## InCuBiMoO8 (space group Cmmm)
ML-r²SCAN results
intensity reflection coefficient at 450 nm: 24 %